Estimates from a network trained on simulations

crystal & symmetry & theory & remark & result \\
\hline
Ta₃La₂Si₄ (116) & I4̄m2, No. 119 & ML-DFT (r2SCAN) & - & surface energy 1.67 J/m2 \\
Zr₃LiK₃S₈ & R3̄m, No. 166 & ML-r2SCAN and r2SCAN+rVV10 & - & static dielectric constant 21.5 \\
Ni₄YN & P6/mmm, No. 191 & ML-hybrid DFT (HSE06) & - & predicted band gap 0.00 eV \\
bilayer TcTe3F & - & ML-r2SCAN+rVV10 & this method failed a lab check & work of separation 0.330 J/m² \\
a-SnSbTe (atomic ratio Sn:Sb:Te = 18:26:56) & - & ML-r2SCAN with HSE06's shift & a learned potential made the glass; this method failed a lab check & predicted Tauc gap 0.53 eV \\
CoMgSc₂ (201) & P4/mmm, No. 123 & ML-DFT (r2SCAN) & - & adsorption energy of O by r2SCAN -3.41 eV \\
Zr₃Sc₄RbN₈ & P6₃/mmc, No. 194 & ML-DFT (r2SCAN) & - & formation energy -1.89 eV/atom \\
amorphous Zn68Al19Ag9Ga4 oxide & - & ML-r2SCAN+rVV10 & a learned potential made the glass & Young's modulus 91 GPa \\